1. V2OF5 (space group P1, triclinic): ML-r2SCAN effective mass of electrons 10.0 mₑ
2. Cs3YAl2In2P6 (space group Pc, monoclinic): ML-r²SCAN+rVV10 shear modulus 22.4 GPa
3. amorphous As oxynitride with 20% N: ML-r2SCAN (remark: a learned potential made the glass) energy of formation -1.47 eV/atom
4. Tl4CePu3S8 (space group R-3m, rhombohedral), point defect V_S, in the growth limit that most favours this defect: ML-r²SCAN with HSE06 band edges (remark: further charges may be stable) formation energy ΔEf with the Fermi level at the center of the bandgap 2.17 eV